At the ML-r²SCAN level, Mg3In6Al [Immm] shows a density of states at the Fermi energy of 0.384 per eV per atom.
According to ML-r²SCAN, MnCoB [No. 46] has a density of states at the Fermi energy of 0.403 per eV per atom.
At the ML-PBEsol level, Nb₃Cr₂Co₃N₃ [No. 1] shows a density of states at the Fermi energy of 0.72 per eV per atom.
According to ML-r²SCAN+U, CoAg2ZrO6 [P-1] has a density of states at the Fermi energy of 0.181 per eV per atom.
At the ML-r²SCAN level, Ca₃Zr₂Fe₅Ge₃Pt₁₈ [No. 146] shows a density of states at the Fermi energy of 0.411 per eV per atom.
According to ML-r²SCAN, VCoIr₂ [No. 139] has a density of states at the Fermi energy of 0.71 per eV per atom.
At the ML-PBEsol level, LaIrGe [No. 129] shows a density of states at the Fermi energy of 0.446 per eV per atom.
According to ML-r²SCAN, TiTa₁₁WSi₃B₁₄ [No. 59] has a density of states at the Fermi energy of 0.223 per eV per atom.
According to ML-rev-vdW-DF2, IrNi [No. 164] has a density of states at the Fermi energy of 1.28 per eV per atom.
At the ML-r²SCAN level, MnNi₄Pt₅ [No. 47] shows a density of states at the Fermi energy of 0.96 per eV per atom.
At the ML-r²SCAN level, Hf₂NiAs₂ [No. 194] shows a density of states at the Fermi energy of 0.148 per eV per atom.
At the ML-r²SCAN level, Pt₂MgSi [No. 31] shows a density of states at the Fermi energy of 0.248 per eV per atom.
According to ML-r²SCAN, MnTi₂Co₂ [No. 127] has a density of states at the Fermi energy of 0.72 per eV per atom.
At the ML-r²SCAN+rVV10 level, Th₄CuSi [No. 97] shows a density of states at the Fermi energy of 1.01 per eV per atom.
According to ML-r²SCAN, ordered BaAl₀.₅In₀.₅ [No. 225] has a density of states at the Fermi energy of 0.572 per eV per atom.
According to ML-r²SCAN, InGaSiPd [No. 139] has a density of states at the Fermi energy of 0.339 per eV per atom.
At the ML-r²SCAN level, Y₃C₅ [No. 186] shows a density of states at the Fermi energy of 0.179 per eV per atom.
According to ML-r²SCAN, La₅PdZn₄ [No. 12] has a density of states at the Fermi energy of 0.83 per eV per atom.
According to ML-r²SCAN, Ba10In3AgPt5Rh2 [C2] has a density of states at the Fermi energy of 0.582 per eV per atom.
According to ML-r²SCAN, Y₃Mg₃SnAu₂ [No. 189] has a density of states at the Fermi energy of 0.592 per eV per atom.
At the ML-r²SCAN level, Sc₃Mn₂Si₃ [No. 15] shows a density of states at the Fermi energy of 0.517 per eV per atom.
According to ML-r²SCAN, diniobium nitride [No. 166] has a density of states at the Fermi energy of 0.440 per eV per atom.
At the ML-r²SCAN level, Zr2IrSi [Pmc21] shows a density of states at the Fermi energy of 0.78 per eV per atom.
According to ML-r²SCAN, Sc₂Hf₅NpN₈ [No. 194] has a density of states at the Fermi energy of 0.240 per eV per atom.